Calculated results with some random noise added

α-GaN, complex of P replacing a N atom and a Sn_Ga substitution; approximate HSE06; defect-pair binding energy for P_N(0) + Sn_Ga(+1) → P_N–Sn_Ga(+1) -0.39 eV
monoclinic HfO2, Ba replacing a Hf atom next to a Si_Hf substitution; approximate HSE06 (remark: the host may rearrange around Ba_Hf–Si_Hf(0); the host may rearrange around Ba_Hf(0)); complex binding energy for total charge 0 2.25 eV
β-Ga2O3, titanium atom occupying a gallium site next to zinc replacing a gallium atom; approximate HSE06; fixed-charge binding energy for Ti_Ga(+1) + Zn_Ga(+1) → Ti_Ga–Zn_Ga(+2) 0.21 eV
monoclinic ZrO2, C on O's site next to La on Zr's site; approximate HSE06; thermodynamic charge transition level (-1/-3) from the valence band 3.96 eV
HfZrO4 (Pc), F at an O site next to a Zr vacancy, an ordered alloy; approximate HSE06 (remark: F_O–v_Zr can rearrange into a lower defect; v_Zr can rearrange into a lower defect); defect-pair binding energy for F_O(+1) + v_Zr(-4) → F_O–v_Zr(-3) 1.16 eV
c-Si, Si vacancy next to an extra, interstitial F atom; approximate HSE06; binding energy (positive if they attract) (v_Si(-1) + F_i(+1) → v_Si–F_i(0)) 2.71 eV
hexagonal La2O3, complex of F on the O site and an extra, interstitial O atom; approximate HSE06 (remark: the host may rearrange around F_O–O_i(+2)); complex binding energy, F_O(+1) + O_i(+1) → F_O–O_i(+2) -0.19 eV
3C-SiC, B_C substitutional defect paired with N on the C sublattice at nearest-neighbour distance; approximate HSE06; binding energy (positive if they attract) (between neutral defects) 1.57 eV
zinc-blende BN, C on N's site next to O on N's site; approximate HSE06 (remark: at or just beyond a band edge in HSE06); location of ε(0/-2) above the valence band edge 5.39 eV
crystalline InGaZnO4, with Ga and Zn ordered in rows, Al on the Zn sublattice next to F substituting for O; approximate HSE06; complex binding energy with E_F at the conduction band's bottom -0.14 eV
rock-salt MgO, N-on-O substitution with the N_O substitutional defect as its nearest neighbour; approximate HSE06 (remark: N_O–N_O(+4) may not be converged); +4/+3 thermodynamic level (from VBM) 0.13 eV
zinc-blende InP, Be on In's site next to P on In's site; approximate HSE06; binding energy (positive if they attract) (Be_In(-1) + P_In(+1) → Be_In–P_In(0)) 0.57 eV
Ge-I, In at a site normally held by Ge adjacent to the Li interstitial; approximate HSE06; energy lowering upon pairing, In_Ge(-1) + Li_i(+1) → In_Ge–Li_i(0) 0.22 eV
cubic BAs (F-43m), vacancy on the B sublattice as a nearest neighbour of substitutional Be on the B site; approximate HSE06; Fermi-level-dependent binding energy at mid-gap -0.16 eV
cubic AlAs, interstitial H and O substituting for As on neighbouring sites; approximate HSE06; binding energy of the neutral pair 2.78 eV
alpha-quartz SiO2, first-neighbour pair formed by C on the O sublattice and substitutional F on the O site; approximate HSE06 (remark: C_O–F_O(0) has rearranged away from the named sites); binding energy (attraction positive) for C_O(-1) + F_O(+1) → C_O–F_O(0) 4.34 eV